At the ML-r2SCAN with HSE06 band edges level, H at an interstitial site in BaNbO6Sb (space group P-31c) (at the allowed chemical potentials that minimize its formation energy) (remark: further charges may be stable) shows a formation energy ΔEf with the Fermi level at the center of the bandgap of -0.33 eV.

According to ML-r2SCAN with HSE06 band edges, substitutional Au on the Y site in FOY (space group P4/nmm) (at the allowed chemical potentials that minimize its formation energy) (remark: further charges may be stable) has a formation energy ΔEf with the Fermi level at the center of the bandgap of 2.10 eV.